CsHgNa₇O₇ (P1̄); ML-HSE06; optical dielectric constant 2.95
Bi₃La₂Lu₆O₁₈Y (P422); ML-HSE06; optical dielectric constant 4.34